# Properties predicted by machine learning for known or invented materials (not simulated directly)

crystal & space group & theory & result \\
\hline
orthorhombic Pt2Se4Sn & No. 71 & ML-r²SCAN & bulk modulus 68 GPa \\
CaGd2Mo4O16 & C2/c & ML-HSE06 & formation energy -2.55 eV per atom \\